| compound | symmetry | system | functional | remark | result |
|---|---|---|---|---|---|
| MnAlInAu | Fm-3m | (311) surface | ML-r2SCAN | - | surface energy 0.77 J/m² |
| Al₅Mg₇Sr | Imm2 | - | ML-r2SCAN | - | plasma frequency 4.96 eV |
| Zn₂HgSe₃ | Cmc2₁ | substitutional sodium on the zinc site (Na(Zn)) | ML-DD-RSH-CAM | further charges may be stable | transition level above valence band (+1/0) 0.06 eV |
| Cu₂AgF₈ | I222 | (100) surface | ML-r2SCAN | - | ionization potential 8.98 eV |
| ScB | Pnma | - | ML-r2SCAN | - | plasma frequency 3.10 eV |
| Ni₃AsPO₈ | P1 | - | ML-HSE06 | - | electronic permittivity 3.45 |
| Zr₂SiMo₂PC₂ | P2₁/m | (001) surface | ML-r2SCAN | - | work function 4.79 eV |
| glassy hafnium aluminum oxynitride (Hf₀.₆₁Al₀.₃₉O₀.₇₂₂N₀.₇₂₂) | - | - | ML-r²SCAN with HSE06's shift | a learned potential made the glass; this method failed a lab check | estimated Tauc gap 3.53 eV |